compound & symmetry & functional & estimated Eg [eV] \\
\hline
InPaN2 & R3m & ML-HSE06 hybrid DFT & 1.7 \\